A fitted model's guesses

melt-quenched amorphous Bi-Ta-Ge-O (cation ratio Bi:Ta:Ge = 50:43:7); ML-r2SCAN+rVV10 (remark: a learned potential made the glass); E-modulus: 65 GPa
melt-quenched amorphous antimony-tellurium (9 at.% Sb and 91 at.% Te); ML-r2SCAN+rVV10 (remark: a learned potential made the glass); E-modulus: 19.7 GPa
melt-quenched amorphous W-Hf-Ti-O (cation ratio W:Hf:Ti = 43:31:26); ML-r2SCAN+rVV10 (remark: a learned potential made the glass); E-modulus: 67 GPa
melt-quenched amorphous germanium-antimony-selenium (7 at.% Ge, 36 at.% Sb and 57 at.% Se); ML-r2SCAN+rVV10 (remark: a learned potential made the glass); E-modulus: 19.1 GPa
amorphous iron-nickel-boron (61 at.% Fe, 21 at.% Ni and 18 at.% B); ML-DFT-r2SCAN (remark: a learned potential made the glass; the modulus is about 15% above a fully relaxed glass's); E-modulus: 160 GPa
melt-quenched amorphous indium-germanium-selenium (29 at.% In, 24 at.% Ge and 47 at.% Se); ML-r2SCAN+rVV10 (remark: a learned potential made the glass); E-modulus: 35.9 GPa
amorphous Bi52Si48 oxide; ML-r2SCAN+rVV10 (remark: a learned potential made the glass); E-modulus: 56 GPa
amorphous Sn57Si43 oxide; ML-r2SCAN+rVV10 (remark: a learned potential made the glass); E-modulus: 85 GPa